Machine-learning estimates, not calculations

tetragonal ZrSiO<sub>4</sub> (zirconium silicate) (I4<sub>1</sub>/amd), Cl substitutional on O adjacent to an interstitial H atom by ML-estimated DFT-HSE06 => pairing energy (isolated defects minus complex) for (Cl<sub>O</sub>–H<sub>i</sub>)<sup>-2</sup> from Cl<sub>O</sub><sup>-1</sup> + H<sub>i</sub><sup>-1</sup> 0.08 eV
monoclinic hafnia (P2<sub>1</sub>/c), P substitutional on Hf adjacent to a Ta substitutional on Hf by surrogate DFT-HSE06 => pairing energy (isolated defects minus complex) for (P<sub>Hf</sub>–Ta<sub>Hf</sub>)<sup>-4</sup> from P<sub>Hf</sub><sup>-3</sup> + Ta<sub>Hf</sub><sup>-1</sup> 0.02 eV
alpha-Al2O3 (R-3c), Zr on Al's site next to interstitial Na by ML-predicted DFT-HSE06 => pairing energy (isolated defects minus complex) for (Zr<sub>Al</sub>–Na<sub>i</sub>)<sup>-2</sup> from Zr<sub>Al</sub><sup>-1</sup> + Na<sub>i</sub><sup>-1</sup> 1.48 eV